Surrogate-model predictions

surrogate HSE run on wurtzite AlN (space group #186), P–vacancy complex (P_Al–Va_N) finished: binding energy (positive if they attract) (between neutral defects) = 2.38 eV
ML-HSE run on zincblende Si₀.₅Ge₀.₅, B–Cr complex (B_Si–Crᵢ), chemically ordered alloy finished: binding energy (positive if they attract) (B_Si(-1) + Cr_i(+1) → B_Si–Cr_i(0)) = 0.56 eV
ML-HSE run on sapphire (Al₂O₃), N–Sc complex (N_O–Sc_Al) finished: binding energy (positive if they attract) (between neutral defects) = 0.1 eV
estimated HSE run on zinc-blende GaAs (space group F-43m), Ti on Ga's site next to Zr on Ga's site finished: binding energy (positive if they attract) (Ti_Ga(+1) + Zr_Ga(+1) → Ti_Ga–Zr_Ga(+2)) = -0.23 eV
ML-predicted HSE run on sinoite (Si₂N₂O), Be–O complex (Be_Si–O_N) finished: binding energy (positive if they attract) (Be_Si(-2) + O_N(-1) → Be_Si–O_N(-3)) = -0.91 eV
ML-HSE run on α-quartz GeO₂, Te–Cr complex (Te_O–Crᵢ) finished: binding energy (positive if they attract) (Te_O(0) + Cr_i(+1) → Te_O–Cr_i(+1)) = 0.55 eV
ML-estimated HSE run on cubic GaP, Cu–Na complex (Cuᵢ–Naᵢ) finished: binding energy (positive if they attract) (Fermi level at mid-gap) = -0.17 eV
ML-predicted HSE run on diamond cubic Si, Te–Fe complex (Te_Si–Feᵢ) finished: binding energy (positive if they attract) (Te_Si(0) + Fe_i(0) → Te_Si–Fe_i(0)) = 0.43 eV
ML-predicted HSE run on zincblende ZnSe, Re–Cr complex (Re_Zn–Crᵢ) finished: binding energy (positive if they attract) (Fermi level at the valence band's top) = -0.92 eV
ML-estimated HSE run on monoclinic Ga₂O₃, La–Sb complex (La_Ga–Sb_Ga) finished: binding energy (positive if they attract) (La_Ga(0) + Sb_Ga(+2) → La_Ga–Sb_Ga(+2)) = 0.1 eV
ML-predicted HSE run on ferroelectric orthorhombic HfO₂, C–Fe complex (C_O–Feᵢ) finished: binding energy (positive if they attract) (Fermi level at the conduction band's bottom) = 0.05 eV
surrogate HSE run on beta-Si3N4 (space group P63/m), B on Si's site next to K on Si's site finished: binding energy (positive if they attract) (Fermi level at mid-gap) = -0.12 eV
estimated HSE run on InGaZnO4 (space group P2/m), Fe on In's site next to Lu on In's site, an ordered alloy finished: binding energy (positive if they attract) (between neutral defects) = 0.07 eV
ML-estimated HSE run on α-quartz SiO₂ (space group #154), Al–H complex (Al_Si–Hᵢ) finished: binding energy (positive if they attract) (Al_Si(-1) + H_i(+1) → Al_Si–H_i(0)) = 1.68 eV
ML-predicted HSE run on monoclinic ZrO2 (space group P21/c), Sr on Zr's site next to Te on O's site finished: binding energy (positive if they attract) (Fermi level at the host's own trapped hole's level) = 1.38 eV
ML-HSE run on monoclinic ordered Hf₀.₅Zr₀.₅O₂ (space group #7), Cd–W complex (Cd_Zr–W_Hf), chemically ordered alloy finished: binding energy (positive if they attract) (Cd_Zr(-2) + W_Hf(0) → Cd_Zr–W_Hf(-2)) = 0.19 eV